Estimates from a network trained on simulations for possibly hypothetical materials

We ran ML-r²SCAN+rVV10 on ordered Mg0.75Zn0.25AlGaTeO3 (space group Amm2, orthorhombic) (at 300 K) and found that its four-phonon share of heat-carrying phonon scattering in per cent is 7.0.
We ran ML-r²SCAN on CuInCd2Mg3S7 (space group P1, triclinic) (at 300 K) and found that its four-phonon share of heat-carrying phonon scattering in per cent is 14.8.
We ran ML-r²SCAN on Ga2K3F9 (space group P63/mmc, hexagonal) (at 300 K) and found that its four-phonon share of heat-carrying phonon scattering in per cent is 22.7.
When GaY7S12 (space group C2/m, monoclinic) (at 300 K) is calculated with ML-r²SCAN, the four-phonon share of heat-carrying phonon scattering in per cent is 8.4.
When Bi6BRhAu3Br3O15 (space group Pm, monoclinic) (at 300 K) is calculated with ML-r²SCAN, the four-phonon share of heat-carrying phonon scattering in per cent is 16.0.
We ran ML-r²SCAN on Al2Zr2Ca6O13 (space group P1, triclinic) (at 300 K) and found that its four-phonon share of heat-carrying phonon scattering in per cent is 17.1.
We ran ML-r²SCAN on NiSC6Sn6 (space group Fm-3m, cubic) (at 300 K) and found that its four-phonon share of heat-carrying phonon scattering in per cent is 8.3.
We ran ML-r²SCAN on SnRaLi2Se4 (space group I-42m, tetragonal) (at 300 K) and found that its four-phonon share of heat-carrying phonon scattering in per cent is 10.5.
When Cu2KPSe4 (space group Pmm2, orthorhombic) (at 300 K) is calculated with ML-r²SCAN+rVV10, the four-phonon share of heat-carrying phonon scattering in per cent is 20.8.
When Ba4Ta2AlGaO12 (space group I4/m) (at 300 K) is calculated with ML-r²SCAN, the four-phonon share of heat-carrying phonon scattering in per cent is 4.78.
We ran ML-r²SCAN+rVV10 on AlHBr2 (space group P63/mmc, hexagonal) (at 300 K) and found that its four-phonon share of heat-carrying phonon scattering in per cent is 8.2.
When TePb2SeO8 (space group R-3m, rhombohedral) (at 300 K) is calculated with ML-r²SCAN, the four-phonon share of heat-carrying phonon scattering in per cent is 15.4.
When Ga2Bi2SrO7 (space group C2, monoclinic) (at 300 K) is calculated with ML-r²SCAN, the four-phonon share of heat-carrying phonon scattering in per cent is 19.6.
When AgGeF5 (space group I-4m2) (at 300 K) is calculated with ML-r²SCAN+U, the four-phonon share of heat-carrying phonon scattering in per cent is 30.2.
We ran ML-r²SCAN+rVV10 on VAg24Sb7S32 (space group Cm, monoclinic) (at 300 K) and found that its four-phonon share of heat-carrying phonon scattering in per cent is 31.5.
We ran ML-r²SCAN on Ag2MnSnSe4 (space group I-42m) (at 300 K) and found that its four-phonon share of heat-carrying phonon scattering in per cent is 35.5.